# Neural-network predictions for possibly hypothetical materials (not first-principles results)

When monoclinic Li1 Te6 Ti3 (space group P2_1/c) is calculated with ML-r2SCAN, the Drude plasma frequency is 1.51 eV.
When orthorhombic As1 Ca13 Mg1 Pd2 Sr2 (space group Cmmm) is calculated with ML-r2SCAN, the Drude plasma frequency is 2.33 eV.